Estimates, from a fitted model

# ML-estimated forbidden gap [eV]; ML-estimated Debye characteristic temperature [K]
zinc sulfide (ZnS3), 2.49 270
magnesium mercury telluride (MgHg3Te4), 0.42 140
dysprosium gold sulfide (DyAuS2), 2.34 180
Bi2DyFS4, 1.25 230
CsN0.85Br0.15O3 (P31), 4.04 190
cesium terbium selenide (CsTbSe2), 2.93 200
CoH6I0.08N2Cl1.92, 3.41 320
strontium iron bismuth oxide (Sr0.62FeBi0.38O2.935), 1.79 420
NiHO2, 0.85 490
Cs4HgSe3.6Te0.4HO0.5, 1.71 110
Sr2Ta3S5O18, 4.25 330
Cr2S0.09O2.91, 2.95 690
InCa3S4Cl, 3.24 290
aluminum manganese tin sulfide (Al2MnSn3S8), 1.78 240
Sr0.9Ba0.1Sn2As2, 0.48 230
Ca3CoRh0.95Sc0.05O6, 0.87 410